Estimates, from a fitted model

Columns: ML-estimated atomic volume [Å³ per atom]; ML-estimated melting point T_m [K]; ML-estimated bulk modulus [GPa]; ML-estimated heat conductivity [W m⁻¹ K⁻¹]; ML-estimated Young's modulus [gigapascals]
BrMn2O8Yb3, 12.91, 1789, 125, 3.00, 130
CFHgO3Rb, 15.64, 877, 51, 1.20, 45
KW2O6, 13.75, 1606, 150, 11.0, 190
Hf2P5Rb3Se18, 29.1, 959, 16.7, 0.72, 23
Sr0.08Ba2.92SnO, 32.4, 1510, 44.2, 0.61, 61
AsErOSn, 20.1, 1495, 71, 2.74, 80
H2KNO3S, 12.55, 627, 21.7, 1.03, 27
Li2MnAs4O12, 11.62, 1115, 87, 3.64, 110
AsBeH4O4V, 10.05, 861, 49.8, 2.49, 68
C3K3O9Sm, 14.39, 1127, 42.7, 1.28, 52
CaCoFeO5P (P212121), 11.69, 1444, 103, 2.59, 120
V3Cu5S10, 19.27, 1065, 37.1, 2.41, 52
Cr2H4LiN2O6Rb, 11.75, 885, 30.9, 1.44, 46
FeMnN6Na2O2Si6, 13.00, 1614, 115, 6.8, 160
YAgRh4SO7, 12.12, 1637, 167, 3.24, 140
HMnO5SrTi, 10.98, 1522, 105, 2.24, 150
CEuF3K2O3, 14.89, 1135, 48.2, 2.21, 59
BaAs2F12 (P-4m2), 14.97, 463, 18.5, 1.41, 25
B5ClCuO11W, 10.71, 1278, 94, 4.69, 140
CsScF4 (C2/m), 17.66, 1128, 40.6, 1.76, 55
C4Cl2H9O, 10.21, 259, 10.6, 1.86, 14
AgS8SbSi3, 22.6, 883, 25.8, 0.88, 36
Br3Li2N3O5Os, 18.59, 477, 13.5, 1.38, 19
RbY2, 46.1, 952, 15.4, 4.92, 18